Estimates for ideal, clean interfaces

dimolybdenum carbide (010)/cubic cesium lead bromide (110) interface; surrogate r²SCAN+rVV10 (remark: this method failed a lab check: work of separation); work of separation per unit area: 1.22 J/m²
LaZn5(11-21)/V2B3(010) interface; surrogate r²SCAN+rVV10; work of separation per unit area: 3.48 J/m²